Surrogate-model predictions

* zinc-blende GaP, N replacing a P atom beside F in place of one P atom: estimated HSE06 (remark: shallow levels aren't counted) (+2/+1) level measured from the valence band maximum 0.88 eV
* β-Si3N4 in P63/m, As on the Si sublattice in the first coordination shell of a single Sr atom replacing Si: ML-predicted HSE06 (remark: shallow levels aren't counted) ε(+2/+1) referenced to the valence band edge 0.15 eV
* monoclinic HfO2, F_O-Na_Hf pair: surrogate HSE06 (remark: shallow levels aren't counted) +2/+1 ionization level above the VBM 0.29 eV
* 4H-SiC, vanadium replacing Si adjacent to interstitial Ni: estimated HSE06 (remark: shallow levels aren't counted) (0/1-) charge transition level above the VBM 2.03 eV
* fluorite CaF2, nearest-neighbor pair of substitutional C on the F sublattice and As in place of one F atom: ML-predicted HSE06 (remark: shallow levels aren't counted) (-1/-2) level measured from the valence band maximum 6.88 eV
* θ-Al2O3 in C2/m, single Mo atom replacing Al and Ta at a site normally held by Al side by side: estimated HSE06 (remark: shallow levels aren't counted) transition level above valence band (-1/-2) 6.42 eV
* bulk 2H-MoS2, Zn_Mo-Na_i pair: ML-predicted HSE06 (remark: shallow levels aren't counted) location of ε(0/-1) above the valence band edge 0.17 eV
* wurtzite AlN, substitutional B on the Al site with Fe substituting for Al as its nearest neighbour: ML-estimated HSE06 (remark: shallow levels aren't counted) ε(0/-1) − E_V 3.3 eV
* hexagonal La2O3, Nb atom occupying a La site paired with P at an O site: ML-estimated HSE06 (remark: shallow levels aren't counted) +7/+5 ionization level above the VBM 1.84 eV
* h-BN in P63/mmc, nearest-neighbour pair of Cl occupying one N site and substitutional Cu on the B site: estimated HSE06 (remark: shallow levels aren't counted) 0/-1 level relative to the VBM 4.08 eV
* anatase TiO2 in I41/amd, substitutional S on the O site adjacent to substitutional K on the Ti site: ML-predicted HSE06 (remark: shallow levels aren't counted) thermodynamic charge transition level (-1/-3) from the valence band 2.68 eV
* sinoite (Si2N2O), P in place of one O atom next to an extra, interstitial Cr atom: ML-HSE06 (remark: shallow levels aren't counted) transition level above valence band (+1/0) 2.59 eV
* silicon, first-neighbour pair formed by a single Ag atom replacing Si and Pt on the Si sublattice: surrogate HSE06 (remark: shallow levels aren't counted) thermodynamic +1/0 level above the valence band 0.3 eV